Estimated by a model fitted to DFT

zirconium carbide (100) grown on strontium carbonate (101) | ML-estimated r2SCAN+rVV10 (remark: this method failed a lab check: work of separation) | separation work: 0.71 J/m²
TiAlN₂ (001) [rock salt (100)] grown on copper niobium selenide (100) | ML-estimated r2SCAN+rVV10 (remark: this method failed a lab check: work of separation) | separation work: 1.61 J/m²
Fd-3m ZnCr2O4(100) on Pm-3m CsBr(110) | ML-estimated r2SCAN+rVV10 | separation work: 0.57 J/m²
Rh(001) on ThO2(110) (fluorite structure) | ML-estimated r2SCAN+rVV10 (remark: this method failed a lab check: a work of adhesion's change between two substrates) | ideal work of separation (W_sep): 1.62 J/m²
Fm-3m RbI(110) on Pnma YAlO3(100) | ML-estimated r2SCAN+rVV10 | separation work: 0.77 J/m²
tantalum (110) grown on BaPd (111) | ML-estimated r2SCAN+rVV10 | separation work: 2.4 J/m²
vanadium aluminum carbide (0001) grown on FeCo (110) | ML-estimated r2SCAN+rVV10 | separation work: 5.44 J/m²
Pnnm Pd2B(101) on P-43m Cu3NbSe4(110) | ML-estimated r2SCAN+rVV10 (remark: this method failed a lab check: work of separation) | separation work: 1.24 J/m²
pentavanadium trisilicide (100) grown on SrCaSi (100) | ML-estimated r2SCAN+rVV10 (remark: this method failed a lab check: work of separation) | separation work: 2.08 J/m²
lithium tantalate (112̄0) grown on tin diselenide (0001) | ML-estimated r2SCAN+rVV10 | separation work: 0.32 J/m²
cubic carbon (110) grown on rubidium tetrafluoroaluminate (001) | ML-estimated r2SCAN+rVV10 | separation work: 0.25 J/m²
NbIr₃ (110) grown on YGe₃ (010) | ML-estimated r2SCAN+rVV10 | separation work: 4.86 J/m²
P21/m TaSe3(001) on Fm-3m InTe(110) | ML-estimated r2SCAN+rVV10 | separation work: 0.52 J/m²
R-3m B6P(10-11) on I-42m Cu2HgSiTe4(110) | ML-estimated r2SCAN+rVV10 | separation work: 1.2 J/m²
indium arsenide (110) grown on cuprous chromite (11̄02) | ML-estimated r2SCAN+rVV10 | separation work: 1.05 J/m²
ruthenium diboride (100) grown on hexagonal cobalt (0001) | ML-estimated r2SCAN+rVV10 | separation work: 4.57 J/m²
titanium monoboride (001) grown on CaSnF₆ (011̄2) | ML-estimated r2SCAN+rVV10 (remark: this method failed a lab check: work of separation) | separation work: 3.63 J/m²
YCu₅ (101̄0) grown on lanthanum fluorosulfide (101) | ML-estimated r2SCAN+rVV10 (remark: this method failed a lab check: work of separation) | separation work: 1.43 J/m²
PdCu₃ (100) grown on cobalt disulfide (100) | ML-estimated r2SCAN+rVV10 | separation work: 2.09 J/m²
MgCu₂ (110) grown on rubidium hexachloroplatinate (110) | ML-estimated r2SCAN+rVV10 (remark: this method failed a lab check: work of separation) | separation work: 1.46 J/m²
YRh₂ (100) grown on cadmium diphosphide (100) | ML-estimated r2SCAN+rVV10 (remark: this method failed a lab check: work of separation) | separation work: 2.5 J/m²
dihafnium silicide (101) grown on Na₂PtO₂ (011) | ML-estimated r2SCAN+rVV10 (remark: this method failed a lab check: work of separation) | separation work: 1.52 J/m²
Fm-3m Al(111) on P63/mmc Zr2InN(0001) | ML-estimated r2SCAN+rVV10 | separation work: 3.48 J/m²
Cmcm YGe3(001) on Fm-3m ErAs(100) | ML-estimated r2SCAN+rVV10 | separation work: 1.13 J/m²